Task: estimate the ML-HSE06 result for monoclinic ScInP₂F₁₂ (space group C2/c).
Answer: predicted electronic band gap 6.0 eV

Task: estimate the ML-r2SCAN+rVV10 result for SrAs2F12 (space group P-1).
Answer: ΔHf -2.8 eV per atom